Compound, Space group, Method, Bulk modulus [GPa]
Sc15Ti2Zn2Pt9, P-43m, ML-r²SCAN, 119
CaLaRh2Ag4, Amm2, ML-r²SCAN, 87
Mo4SiC2S, P-6m2, ML-r²SCAN, 227
VSSe4, P-1, ML-r2SCAN+rVV10, 19
ScTi2Ir2In3, Amm2, ML-r²SCAN, 130
Hf4Nb4B7P, Pmmm, ML-r²SCAN, 232
Ti2VSi6, C222, ML-r²SCAN, 163
Ni2VP9, P4/mmm, ML-r²SCAN, 127
CaPd2Si2, I4/mmm, ML-r²SCAN, 116
AgPt2Se4, Fd-3m, ML-r²SCAN, 88
SrPd2Ru5, Immm, ML-r²SCAN, 152
Ti2Mg3In2, R-3m, ML-r²SCAN, 63
RbCu2Pd2, I4/mmm, ML-r²SCAN, 48
Cu6ZnSi, P-6m2, ML-r²SCAN, 157
CaMg2Zn9Ga5Os2, P-4m2, ML-r²SCAN, 93
Ba2H2Se, P-3m1, ML-r2SCAN+rVV10, 36
TaNbCo, R3, ML-r²SCAN, 211
Cu2VO5, Pnnm, ML-r²SCAN, 55
BaLaAgTe2Se, P-1, ML-r2SCAN+rVV10, 39
YZrSb, I4/mmm, ML-r²SCAN, 83
AgHfTeO6, P-31c, ML-r²SCAN, 82
BaBi4Fe4TiO15, Cm, ML-r2SCAN+U, 85
Mg2ZnMnO5, Cmc21, ML-r2SCAN+U, 135
SrW6S8, R-3, ML-r²SCAN, 73